Crystal & Space group & System & Method & Remark & Result \\
\hline
Bi$_2$OS$_2$ (001) [P4/nmm]/Ba$_2$HfS$_4$ (001) [I4/mmm] interface & - & - & ML-r2SCAN+rVV10 with HSE06 band edges & - & valence-band offset (Bi$_2$OS$_2$ minus Ba$_2$HfS$_4$) 0.22 eV \\
interface of β-AlIn$_{0.25}$Ga$_{0.75}$O$_3$ with β-AlIn$_{0.5}$Ga$_{0.5}$O$_3$, (001) orientation, at the in-plane lattice constant of β-Ga$_2$O$_3$ & - & - & an ML model of a dielectric-dependent hybrid+SOC & this method failed a lab check & conduction-band offset (β-AlIn$_{0.5}$Ga$_{0.5}$O$_3$ minus β-AlIn$_{0.25}$Ga$_{0.75}$O$_3$) -0.40 eV \\
Cs3US4 & P2221 & fluorine on the sulfur site (F_S) & an ML model of the study of a defect (r2SCAN+rVV10, against HSE06's band edges) & further charges may be stable & defect formation energy (DFE) with E$_F$ at the center of the band gap, under defect-favoring growth conditions 0.50 eV \\
Ag3PSe4 & I-42m & Ag vacancy, in the growth that favours it most & ML-r2SCAN with HSE06 band edges & further charges may be stable & midgap formation energy -0.08 eV \\
Pb (111) on top of KCl (110) & - & - & ML-r2SCAN+rVV10 with HSE06 band edges & - & n-type SBH 2.77 eV \\
ZnGa$_2$O$_4$ (110) [Fd$\bar{3}$m] on a NaF (100) [Fm$\bar{3}$m] substrate & - & - & ML-r2SCAN+rVV10 & this method failed a lab check & work of separation 0.60 J/m^2 \\
CuAl & Pnma & Cu_Al + Al_Cu antisite pair, charge: 0 & ML-r2SCAN & - & defect formation energy E$_{form}$ of a closely spaced antisite pair 1.09 eV \\
CsZnPSe3 & P21/c & - & ML-HSE06 & - & predicted electronic band gap 2.85 eV \\
InAs (110) [F$\bar{4}$3m]/PrAlO$_3$ (10$\bar{1}$4) [R$\bar{3}$c] interface & - & - & ML-r2SCAN+rVV10 with HSE06 band edges & 4f levels left out & valence-band offset (InAs minus PrAlO$_3$) 3.17 eV \\
TiAu$_3$ & I4/mmm & (110) surface plane & ML-BEEF-vdW, on RPBE's structures & - & adsorption energy ΔE_H calculated with the BEEF-vdW functional 0.01 eV \\
Mg$_3$In$_2$(PO$_4$)$_4$ & P2$_1$/c & - & ML-r2SCAN & - & bulk modulus B$_0$ 98 GPa \\
amorphous 77Al$_2$O$_3$–23Na$_2$O (mol%) & - & - & ML-r2SCAN+rVV10 & a learned potential made the glass & E 110 GPa \\
GeNbS$_2$ & P6$_3$/mmc & - & ML-r2SCAN & - & shear modulus 37.7 GPa \\
Sr$_3$Rh$_8$Ge & R3m & - & ML-r2SCAN & - & ω$_p$ 3.60 eV \\
Ta$_3$Sn$_3$Au$_{10}$ & I4/mmm & - & ML-r2SCAN & - & predicted electronic band gap 0.00 eV \\
Na$_2$SrC$_3$ & I4/mmm & - & ML-r2SCAN & - & shear modulus 23.6 GPa \\
Fm-3m TiC(100) on Fm-3m Cu(100), fit 4 & - & - & ML-r2SCAN+rVV10 & this method failed a lab check & work of separation 2.54 J/m^2 \\
AlAg$_2$BiO$_4$ & P$\bar{1}$ & V$_\text{Ag}^{0}$, in the silver-rich limit & ML-r2SCAN & - & formation energy 1.00 eV \\
a-HfO$_2$/crystalline TiV interface, with 7 interfacial O atoms per nm² & - & - & ML-r2SCAN & a learned potential made the glass & unrelaxed W$_{ad}$ 3.29 J/m^2 \\
CaCuIn$_3$ & Pmma & - & ML-r2SCAN+rVV10 & - & formation energy per atom -0.34 eV per atom \\
I-42d CaGeN2(110) on I41/amd Mo2N(101) & - & - & ML-r2SCAN+rVV10 & this method failed a lab check & work of separation 3.58 J/m^2 \\
Y4AuTe2S & P2/m & - & ML-r2SCAN+rVV10 & - & ω$_p$ 2.68 eV \\
BiSb$_3$Te$_6$ & R$\bar{3}$m & Al$_\text{i}$ & an ML model of the study of a defect (r2SCAN+rVV10, against HSE06's band edges) & further charges may be stable & defect formation energy (DFE) with E$_F$ at the center of the band gap, under defect-favoring growth conditions 1.47 eV \\
Ni14ZnAl & P4/mmm & - & ML-r2SCAN & - & ω$_p$ 4.95 eV \\
Y3NbVP4Pd13 & P4/mmm & (100) surface & ML-r2SCAN & - & vacuum work function 4.26 eV \\
a-ZrO$_2$/crystalline IrTc interface, with 4.5 interfacial O atoms per nm² & - & - & ML-r2SCAN & a learned potential made the glass & unrelaxed W$_{ad}$ 2.38 J/m^2 \\
P-3m1 Sb2Te(0001) on Fm-3m CaS(100) & - & - & ML-r2SCAN+rVV10 with HSE06 band edges & this method failed a lab check & n-type SBH 2.14 eV \\
interface of La$_{0.5}$Y$_{0.5}$ScO$_3$ with LaYO$_3$, (001) orientation, at the in-plane lattice constant of BiScO$_3$ & - & - & an ML model of a dielectric-dependent hybrid+SOC & this method failed a lab check & valence-band offset (La$_{0.5}$Y$_{0.5}$ScO$_3$ minus LaYO$_3$) 0.05 eV \\
WNi$_4$/Ge (110) metal-semiconductor junction & - & - & ML-r2SCAN & - & specific interface energy γ$_i$ 0.49 J/m^2 \\
Be$_2$Ge$_2$AsP$_3$ & P222$_1$ & - & ML-r2SCAN & without LO-TO splitting & highest optical phonon frequency at Γ 591 cm-1 \\
Ba$_4$CoRe$_2$O$_{12}$ & R$\bar{3}$m & - & ML-HSE06, on the structure from r2SCAN+U & - & high-frequency dielectric constant 4.57 \\
a-As$_{30}$Ge$_{30}$Sr$_{40}$ & - & - & ML-r2SCAN+rVV10 & a learned potential made the glass & formation energy E$_f$ -0.68 eV per atom \\